compound, space group, theory, remark, result
BaMg(SO4)2, R-3, ML-r²SCAN, -, electron effective mass 0.52 m_0
FeCo2Si contact to 3C-SiC(100), -, ML-r²SCAN with HSE06 band edges, this method failed a lab check, n-type Schottky barrier 0.48 eV
Tl2Rb2GeO4, "P21/m, monoclinic", ML-r²SCAN+rVV10, -, ΔHf -1.53 eV/atom
crystalline NbZr on amorphous ZrO2, -, ML-r²SCAN, a learned potential made the glass, unrelaxed W_sep 3.96 J m⁻²
GaAs/AlP0.625Sb0.375 on Ge0.9Sn0.1(001), -, ML-HSE06 with spin–orbit coupling, this method failed a lab check, hole barrier from GaAs into AlP0.625Sb0.375 0.22 eV
Si12H15ClN2O2, P21/m, ML-r²SCAN+rVV10, -, predicted energy band gap 3.01 eV
a-AsSbSe (atomic ratio As:Sb:Se = 5:13:82), -, an ML model of a learned potential, -, mass density ρm 4.53 g cm⁻³
Al3Tc on amorphous Al2O3 with 4.5 O/nm² between them, -, ML-r²SCAN, a learned potential made the glass, unrelaxed W_sep 2.53 J m⁻²